Estimated by a model fitted to DFT

film of Li(110) on rhombohedral trifluoride-type AlF3(01−12) / estimated r2SCAN+rVV10 (remark: this method failed a lab check: a work of adhesion's change between two substrates) / interfacial work of separation: 1.16 J m⁻²